Machine-learning estimates, not calculations

Compound, Functional, Remark, Result
BaTiO3(010) [Amm2]/LaScO3(001) [Pnma] junction, ML-predicted r²SCAN+rVV10, -, work of interfacial separation 2.79 J/m2
TaSe3(001) [P21/m]/Ir2P(110) [Fm-3m] junction, ML-predicted r²SCAN+rVV10, -, work of interfacial separation 1.46 J/m2
TaO2(101) [P42/mnm]/Sr3V2O8(0001) [R-3m] junction, ML-predicted r²SCAN+rVV10, this method failed a lab check: work of separation, work of interfacial separation 1.47 J/m2
ZrAl3(001) [I4/mmm]/KBrO3(11-20) [R3m] junction, ML-predicted r²SCAN+rVV10, this method failed a lab check: work of separation, work of interfacial separation 5.92 J/m2
CoGa(110) [Pm-3m]/ZrTe2(0001) [P-3m1] junction, ML-predicted r²SCAN+rVV10, -, work of interfacial separation 0.64 J/m2
Pnma SrNbO3(100) on Pm-3m MgPd(110), ML-predicted r²SCAN+rVV10, -, work of interfacial separation 1.84 J/m2
NiAl(110)–N-terminated antiperovskite-structured Ti3AlN(111) interface, ML-predicted r²SCAN+rVV10, "this method has passed no lab check, and failed one on pairs that react", work of separation (WoS) 2.76 J/m2
CaPtF6(01-12) [R-3]/TiS2(0001) [P-3m1] junction, ML-predicted r²SCAN+rVV10, -, work of interfacial separation 0.2 J/m2
Cr2AlC(0001) [P63/mmc]/HfO2(10-1) [P21/c] junction, ML-predicted r²SCAN+rVV10, this method failed a lab check: work of separation, work of interfacial separation 2.01 J/m2
Pt(110) [Fm-3m]/YCuS2(001) [Pnma] junction, ML-predicted r²SCAN+rVV10, this method failed a lab check: work of separation, work of interfacial separation 1.44 J/m2
Pm-3m Cu3Au(111) on R-3m CdCN2(01-12), ML-predicted r²SCAN+rVV10, this method failed a lab check: work of separation, work of interfacial separation 0.86 J/m2
ZrAl3(001) [I4/mmm]/BN(100) [F-43m] junction, ML-predicted r²SCAN+rVV10, this method failed a lab check: work of separation, work of interfacial separation 2.98 J/m2
NiAl(110)–rock salt-structured NbC(110) interface, ML-predicted r²SCAN+rVV10, "this method has passed no lab check, and failed one on pairs that react", work of separation (WoS) 3.33 J/m2
Sc5Si3(0001) [P63/mcm]/Sr2PdO3(001) [Immm] junction, ML-predicted r²SCAN+rVV10, this method failed a lab check: work of separation, work of interfacial separation 1.89 J/m2
Li(110) on HfGeO4(112) (scheelite structure), ML-predicted r²SCAN+rVV10, this method failed a lab check: a work of adhesion's change between two substrates, work of separation (WoS) 2.69 J/m2
MgAu(111) [Pm-3m]/Mo3B2(100) [P4/mbm] junction, ML-predicted r²SCAN+rVV10, -, work of interfacial separation 2.72 J/m2
FePt(101) [P4/mmm]/Fe(110) [Im-3m] junction, ML-predicted r²SCAN+rVV10, -, work of interfacial separation 4.54 J/m2
PtSb(10-10) [P63/mmc]/V3Sb(110) [Pm-3n] junction, ML-predicted r²SCAN+rVV10, -, work of interfacial separation 3.9 J/m2
W2C(010) [Pbcn]/SnTe(111) [Fm-3m] junction, ML-predicted r²SCAN+rVV10, this method failed a lab check: work of separation, work of interfacial separation 2.18 J/m2
SiTe2(01-11) [P-3m1]/MnAl(001) [P4/mmm] junction, ML-predicted r²SCAN+rVV10, -, work of interfacial separation 2.5 J/m2
Ni(110) [Fm-3m]/BaAgSb(10-10) [P63/mmc] junction, ML-predicted r²SCAN+rVV10, this method failed a lab check: work of separation, work of interfacial separation 1.67 J/m2
Rh(111)–rutile-structured MgF2(100) interface, ML-predicted r²SCAN+rVV10, this method failed a lab check: a work of adhesion's change between two substrates, work of separation (WoS) 0.45 J/m2
I4/mmm ZrAl3(001) on P4/nmm PbClF(001), ML-predicted r²SCAN+rVV10, this method failed a lab check: work of separation, work of interfacial separation 0.77 J/m2
YCuS2(100) [Pnma]/InN(11-20) [P63mc] junction, ML-predicted r²SCAN+rVV10, -, work of interfacial separation 1.05 J/m2
Cmcm NiB(010) on P63/m LaBr3(10-10), ML-predicted r²SCAN+rVV10, this method failed a lab check: work of separation, work of interfacial separation 0.36 J/m2
CuTe(001) [Pmmn]/YAlO3(100) [Pnma] junction, ML-predicted r²SCAN+rVV10, this method failed a lab check: work of separation, work of interfacial separation 0.37 J/m2
SrCaSi(100) [Pnma]/SrSi6N8(100) [Imm2] junction, ML-predicted r²SCAN+rVV10, -, work of interfacial separation 2.04 J/m2
Fm-3m ScSb(100) on Fm-3m LaMg3(100), ML-predicted r²SCAN+rVV10, -, work of interfacial separation 1.36 J/m2
Ru(0001) on Si2N2O(110) (sinoite structure), ML-predicted r²SCAN+rVV10, this method failed its lab check, work of separation (WoS) 2.14 J/m2
HoMg(110) [Pm-3m]/Ba3SnO(110) [Pm-3m] junction, ML-predicted r²SCAN+rVV10, -, work of interfacial separation 0.9 J/m2
Ti2O(01-11) [P-3m1]/Co2MnSi(110) [Fm-3m] junction, ML-predicted r²SCAN+rVV10, -, work of interfacial separation 3.7 J/m2
Fm-3m Au(110) on Fm-3m YP(100), ML-predicted r²SCAN+rVV10, -, work of interfacial separation 1.62 J/m2